Estimated by a model fitted to DFT

We ran ML-predicted r2SCAN meta-GGA on antimony hopping between interstitial positions in zircon-type HfSiO₄ [No. 141] (q=+1) and found that its migration barrier is 0.51 eV. We ran estimated r2SCAN meta-GGA on vacancy-mediated calcium diffusion on the aluminum sublattice in AlAs (q=-4) and found that its migration barrier is 2.11 eV. We ran ML-predicted HSE06 hybrid DFT on chromium hopping between interstitial positions in bulk 2H-WSe₂ [No. 194] (q=+1) and found that its migration barrier is 0.85 eV. When bismuth hopping between interstitial positions in zircon-type ZrSiO₄ [No. 141] (q=+1) is calculated with surrogate r2SCAN meta-GGA, the migration barrier is 0.45 eV. We ran ML-predicted r2SCAN meta-GGA on vacancy-mediated manganese diffusion on the carbon sublattice in 3C-SiC [No. 216] (q=-2) and found that its migration barrier is 4.17 eV. When indium hopping between interstitial positions in β-Ga₂O₃ [No. 12] (q=+1) is calculated with ML-estimated r2SCAN meta-GGA, the migration barrier is 0.86 eV. We ran surrogate HSE06 hybrid DFT on potassium hopping between interstitial positions in InP (q=+1) and found that its migration barrier is 1.17 eV. When Br migration by the interstitial mechanism in Sc2O3 [Ia-3] (bixbyite, charge -1) is calculated with ML-estimated r2SCAN meta-GGA, the migration barrier is 1.65 eV. We ran estimated r2SCAN meta-GGA on sulfur hopping between interstitial positions in AlN (q=+2) and found that its migration barrier is 1.61 eV. We ran estimated HSE06 hybrid DFT on Cr migration by the interstitial mechanism in YOF [R-3m] (rhombohedral, charge +3) and found that its migration barrier is 1.98 eV. When vacancy-mediated gold diffusion on the nitrogen sublattice in WC-type TaN [No. 187] is calculated with surrogate r2SCAN meta-GGA, the migration barrier is 4.95 eV. When Mn migration by the vacancy mechanism in Si [Fd-3m] (diamond-cubic, on Si's site, paired with a vacancy of Si, charge +1) is calculated with ML-r2SCAN meta-GGA, the migration barrier is 1.36 eV. We ran surrogate HSE06 hybrid DFT on cobalt hopping between interstitial positions in monoclinic HfO₂ [No. 14] (q=+1) and found that its migration barrier is 3.04 eV. We ran ML-r2SCAN meta-GGA on Ti migration by the vacancy mechanism in Al [Fm-3m] (fcc, on Al's site, paired with a vacancy of Al) and found that its migration barrier is 1.41 eV. When selenium hopping between interstitial positions in GaN (q=0) is calculated with estimated r2SCAN meta-GGA, the migration barrier is 1.24 eV. When antimony hopping between interstitial positions in wurtzite BeO [No. 186] (q=+3) is calculated with ML-r2SCAN meta-GGA, the migration barrier is 2.45 eV. When C migration by the vacancy mechanism in Al2O3 [R-3c] (corundum, on O's site, paired with a vacancy of O, charge +2) is calculated with ML-estimated HSE06 hybrid DFT, the migration barrier is 2.58 eV. When boron hopping between interstitial positions in rhombohedral LaAlO₃ [No. 167] (q=-1) is calculated with ML-estimated r2SCAN meta-GGA, the migration barrier is 1.76 eV. We ran ML-r2SCAN meta-GGA on vanadium hopping between interstitial positions in fluorite-type CaF₂ [No. 225] (q=+3) and found that its migration barrier is 2.18 eV. We ran ML-estimated r2SCAN meta-GGA on ruthenium hopping between interstitial positions in zinc-blende ZnS [No. 216] (q=+1) and found that its migration barrier is 0.72 eV. We ran estimated HSE06 hybrid DFT on arsenic hopping between interstitial positions in orthorhombic Si₂N₂O [No. 36] (q=+3) and found that its migration barrier is 1 eV. We ran ML-estimated HSE06 hybrid DFT on platinum hopping between interstitial positions in GaP (q=0) and found that its migration barrier is 0.69 eV. When vacancy-mediated hafnium diffusion on the zirconium sublattice in tetragonal ZrO₂ [No. 137] (q=-4) is calculated with ML-estimated r2SCAN meta-GGA, the migration barrier is 3.12 eV. When nitrogen hopping between interstitial positions in CdTe (q=-1) is calculated with ML-predicted r2SCAN meta-GGA, the migration barrier is 0.9 eV.